# Surrogate-model predictions

With ML-r²SCAN with HSE06 band edges, we obtain for a silicon-on-gallium substitution in orthorhombic Ga4BaO7 (space group Pmn2_1) (remark: further charges may be stable) a transition level below conduction band (+1/0) of 0.00 eV.

Calculations on a fluorine-on-oxygen substitution in trigonal CsK2HoP2O8 (space group P-3m1) with ML-DD-RSH-CAM (remark: further charges may be stable; 4f levels left out) yield a transition level below conduction band (+1/0) of 3.20 eV.

With ML-DD-RSH-CAM, we obtain for an iodine-on-tellurium substitution in cubic ordered CdTe0.25S0.75 (space group P-43m) (remark: further charges may be stable) a transition level below conduction band (+1/0) of 0.11 eV.

With ML-r²SCAN with HSE06 band edges, we obtain for a germanium-on-carbon substitution in trigonal Al2MgC2 (space group P-3m1) (remark: further charges may be stable) a transition level below conduction band (+1/0) of 2.09 eV.

Calculations on interstitial Se in Mg5Se4O (space group R3m) with ML-HSE06 (remark: further charges may be stable) yield a transition level below conduction band (+1/0) of 2.41 eV.

With ML-DD-RSH-CAM, we obtain for a tin-on-germanium substitution in orthorhombic Hg2GeS4 (space group Pnma) (remark: further charges may be stable) a transition level below conduction band (+1/0) of 1.88 eV.

Calculations on a hydrogen interstitial defect in monoclinic ArSe2 (space group P2) with ML-HSE06 (remark: further charges may be stable) yield a transition level below conduction band (+1/0) of 1.24 eV.

Calculations on a manganese-on-nickel substitution in hexagonal Ni3Cs2S4 (space group P6_3/mmc) with ML-r²SCAN+rVV10 with HSE06 band edges (remark: further charges may be stable) yield a transition level below conduction band (+1/0) of 1.67 eV.

Calculations on a magnesium vacancy in monoclinic MgBa2O3 (space group C2/c) with ML-HSE06 (remark: further charges may be stable) yield a transition level below conduction band (+1/0) of 4.11 eV.

With ML-HSE06, we obtain for an iodine vacancy in orthorhombic NbI2Cl2 (space group Immm) (remark: further charges may be stable) a transition level below conduction band (+1/0) of 0.71 eV.

Calculations on a hafnium-on-scandium substitution in triclinic ScGeNbO6 (space group P-1) with ML-DD-RSH-CAM (remark: further charges may be stable) yield a transition level below conduction band (+1/0) of 1.11 eV.

Calculations on an iridium-on-boron substitution in takedaite (calcium orthoborate) with ML-DD-RSH-CAM (remark: further charges may be stable) yield a transition level below conduction band (+1/0) of 5.02 eV.

With ML-HSE06, we obtain for Al on Zn's site in ZnSiP2 (space group I-42d) (remark: further charges may be stable) a transition level below conduction band (+1/0) of 0.05 eV.

With ML-r²SCAN with HSE06 band edges, we obtain for a nickel-on-magnesium substitution in rhombohedral ordered Cd0.2Mg0.8Se (space group R3m) (remark: further charges may be stable) a transition level below conduction band (+1/0) of 2.46 eV.

Calculations on a fluorine-on-sulfur substitution in orthorhombic AgPS (space group Pnma) with ML-DD-RSH-CAM (remark: further charges may be stable) yield a transition level below conduction band (+1/0) of 0.43 eV.

With ML-HSE06, we obtain for a nitrogen-on-oxygen substitution in orthorhombic lanthanum rhodate (space group Pnma) (remark: further charges may be stable) a transition level below conduction band (+1/0) of 1.70 eV.